Machine-learning estimates, not calculations

Compound, Functional, Remark, Work of separation per unit area [J/m²]
Co2MnSi(111) grown on CaMg2As2(0001), ML-estimated r2SCAN+rVV10, this method failed a lab check: work of separation, 1.89
HgF2(110) grown on ScF3(100), ML-estimated r2SCAN+rVV10, -, 0.86
MoC(11-20) grown on CaNb2O6(100), ML-estimated r2SCAN+rVV10, this method failed a lab check: work of separation, 1.36
P63/mmc Mg(0001) on I4/mmm TiGa3(101), ML-estimated r2SCAN+rVV10, -, 1.8